Surrogate-model predictions

ML-predicted HSE06 run on rhombohedral YOF, S atom at an interstitial site with charge +2 finished: long-range migration barrier = 1.46 eV
surrogate HSE06 run on monoclinic ZrO2, Ca at a site normally held by Zr with a single In atom replacing Zr as its nearest neighbour finished: reaction energy gain for Ca_Zr(-2) + In_Zr(-1) → Ca_Zr–In_Zr(-3) = -0.27 eV